None of the values below was calculated or measured; each is a machine-learned estimate of what the named method would yield. Some random noise has been added.

The binding energy (neutral pair relative to its separate neutral parts, positive if bound) that surrogate HSE06 assigns to a defect pair in silicon with substitutional S next to substitutional Te is 2.0 eV.
The entry for substitutional Zn on the Ge site and one Te atom in place of a host Ge atom on neighbouring sites in Ge (Fd-3m) records the surrogate HSE06 neutral-pair binding energy (positive when the pair is more stable than its separate neutral parts) as about 2.1 eV.
Estimated work of separation (relaxed separated slabs minus the joined interface, per unit area, with the impurity on its preferred side) for the NiAl(110)/fluorite-type ThO2(111) junction incorporating N at a coverage of 0.19 ML (remark: not checked against measurements) (surrogate r2SCAN): 0.8 J/m2.
For the segregation energy per atom (most stable interface position minus a position inside the semiconductor) of one Si atom in place of a host Ge atom at the interface that Ge(111) forms with ZrSi (remark: an idealized interface), surrogate r2SCAN yields about 0.4 eV.
The value we adopt for the surrogate r2SCAN segregation energy (best interface site versus semiconductor bulk, negative values favour pile-up) of an extra Ti atom between lattice sites where LaB6 meets Si(001) (remark: an idealized interface) is -1.3 eV.
Evaluating the sequential binding energy (energy with which the preformed neutral cluster holds one further neutral interstitial) for the complex formed when the S interstitial joins a vacancy whose nearest neighbours include four Si in Ge (Fd-3m) with surrogate HSE06 gives about 3.63 eV.
The surrogate r2SCAN result for the relaxed separation energy per unit area of CrB-type NbB(010) coated with Mo(110), with 12.0 atoms/nm² of O at the boundary (remark: not checked against measurements) is about 3.2 J/m2.
Method: surrogate HSE06; property: neutral binding energy (referenced to the two isolated neutral defects, positive if pairing is favoured); structure: the nearest-neighbour pair of the N interstitial and one Pt atom in an interstitial position in Ge; value: 2.0 eV.
As for an extra Hf atom between lattice sites at the plane of contact between YS and Si(111) (remark: an idealized interface), the solute segregation energy (energy with the dopant at its preferred interface site less that with it in the semiconductor) with surrogate r2SCAN comes out at -2.4 eV.
The short answer is that the surrogate r2SCAN interfacial segregation energy (energy at the preferred interface site, taking the semiconductor interior as zero) for one As atom in place of a host Si atom at an interface site in the Ni2Si (Co2Si type)/SiGe(110) stack (remark: an idealized interface) is -0.9 eV.
For the Sb_Si substitutional defect at the interface that Si(001) forms with amorphous CaO (remark: an idealized interface; a learned potential made the glass), we find the surrogate r2SCAN dopant segregation energy to be about 0.05 eV.
For a pair of adjacent defects in germanium comprising Co substituting for Ge and a single Al atom replacing Ge, the binding energy (neutral pair relative to its separate neutral parts, positive if bound) expected from surrogate HSE06 is about 0.2 eV.
Within the surrogate HSE06 approximation, the pair binding energy (energy of the isolated neutral defects minus that of the neutral pair) for Co at a site normally held by B immediately neighbouring substitutional Mg on the B site in BAs (F-43m) takes the value about 0.88 eV.
This section concerns Cu(001)/ZrC(110) (rock salt structure) with 7.0e14 O atoms per square centimetre between film and substrate (remark: not checked against measurements), whose relaxed work of separation (cost per unit area of detaching the film, with the impurity on the more favourable face) in surrogate r2SCAN is about 1.7 J/m2.
What does surrogate r2SCAN give for the interfacial dopant segregation energy of substitutional Zn on the Si site at the interface of Si(001) with an overlayer of Rh (remark: an idealized interface)? -1.5 eV.
